interface between PdGa and GaN(0001) by ML-r2SCAN → interfacial energy 1.61 J m⁻²
interface between ScGa and AlSb(110) by ML-r2SCAN → interfacial energy 0.23 J m⁻²
interface between PtGa$_2$ and InAs(001) by ML-r2SCAN → interfacial energy 0.78 J m⁻²
interface between PdGa$_5$ and AlN(10-10) by ML-r2SCAN → interfacial energy 1.56 J m⁻²
Sc3CoC4 on AlAs(110) by ML-r2SCAN → interfacial energy 0.21 J m⁻²
interface between Na and 4H-SiC(0001) by ML-r2SCAN → interfacial energy 1.97 J m⁻²
PtBi on InAlAs2(001) by ML-r2SCAN → interfacial energy 0.58 J m⁻²
PdTe2 on AlGaN2(000-1) by ML-r2SCAN → interfacial energy 1.86 J m⁻²